Machine-learning estimates, not calculations

compound, theory, work of interfacial separation [J m⁻²]
SiC(110) [F-43m]/orthorhombic NaMgF3(001) interface, ML-r²SCAN+rVV10, 2.1
rhombohedral SrNiF6(11-20)/rhombohedral KErS2(0001) interface, ML-r²SCAN+rVV10, 0.84